Rough figures, taken from calculations and perturbed at random

formula	symmetry	case	theory	remark	result
baddeleyite-type HfO2	-	Nb_Hf–S_O complex	approximate hybrid DFT (HSE06)	Nb_Hf–S_O(+7) may not be converged; the host may rearrange around S_O(+6); S_O(+6) may not be converged; a level of Nb_Hf–S_O may be missing	binding energy (> 0 is attractive) for Nb_Hf^{•} + S_O^{••••••} ⇌ (Nb_Hf-S_O)^{•••••••} -1.49 eV
alpha-Al2O3	-	La_Al–V_O complex	approximate hybrid DFT (HSE06)	-	binding energy (> 0 is attractive) for La_Al^{×} + V_O′ ⇌ (La_Al-V_O)′ 2.07 eV
h-BN	-	Be_B–C_B complex	approximate hybrid DFT (HSE06)	-	binding energy (> 0 is attractive) for n-type limit, EF = Ec 0.12 eV
hexagonal La2O3	P-3m1	Hf on La's site next to a vacancy of O	approximate hybrid DFT (HSE06)	-	binding energy (> 0 is attractive) for Hf_La^{•} + V_O^{••} ⇌ (Hf_La-V_O)^{•••} 0.45 eV